Throughout this document, values are a machine-learned model's estimates of what the named functional would produce, not calculations or measurements. Some random noise has been added.

Turning to S occupying one Ge site at the interface between ZrGa2 and Ge(001) (remark: an idealized interface), the ML-r2SCAN interfacial dopant segregation energy amounts to about -3.2 eV.
The segregation energy (minimum dopant energy over interface sites minus its energy within the semiconductor) that ML-r2SCAN assigns to P substituting for Si at the interface of Nb3Rh on Si(001) (remark: an idealized interface) is -0.9 eV.
The bulk-to-interface segregation energy that ML-r2SCAN assigns to a single Te atom replacing Si at the buried interface of Cr-covered SiGe(001) (remark: an idealized interface) is -1.6 eV.
The ML-r2SCAN data give the segregation energy (negative when the best interface site is more stable than a site inside the semiconductor) for the Ti_i defect at the Ta2Si/Si(001) interface (remark: an idealized interface) as about -1.6 eV.
The predicted dopant segregation energy (positive if the dopant prefers the semiconductor interior to every interface site) for interstitial Ni at the interface between La and Ge(001) (remark: an idealized interface), using ML-r2SCAN, is about -2.6 eV.
